Properties predicted by machine learning

We ran ML-r²SCAN on TiRb2Sb2S6 (C2/m) and found that its electron density of states mass is 8.5 m_e. When Zn3GeBi6C2 (I-4) is calculated with ML-r²SCAN, the elastic constant (C66) is 21.4 GPa. We ran ML-r²SCAN on InPtLa3 (C2/m) and found that its reflectance (dip in reflectance) is 46.8 %. We ran ML-r²SCAN on Pu2CrC5 (I4/mmm) and found that its states at Fermi level with spin-orbit coupling is 0.451 per eV per atom. When FeIn2Mn3Zr6P9 (P4/mmm) is calculated with ML-r²SCAN, the spin polarisation at Fermi level is -6 %. We ran ML-r2SCAN+rVV10 on C16H14Cu2I2N4S2 (P21/c) and found that its electron mass (along c) is 4.9 m_e. We ran ML-r²SCAN on Zn6Y2Ca (P6/mmm) and found that its states at Fermi level with spin-orbit coupling is 0.616 per eV per atom. When C5H6N2Se (C2/c) is calculated with ML-r2SCAN+rVV10, the electron density of states mass is 4.5 m_e. When a gold-site vacancy (V_Au) in AuLa2KTe4 (Cmcm) is calculated with ML-r2SCAN+rVV10, against HSE06's band edges, the defect's deepest level, from the nearer band edge is 0.223 eV. When MgLaCs2PC (P4/nmm) is calculated with ML-r2SCAN+rVV10, the vibrational free energy (298 K) is -37 meV/atom. When Fe22Ni7O40 (Pnma) is calculated with ML-r2SCAN+U, the predicted least direct gap is 1.62 eV. We ran ML-r²SCAN on WZr3Hf2 (P4/mmm) and found that its least unscreened plasma energy over polarisations is 3.57 eV.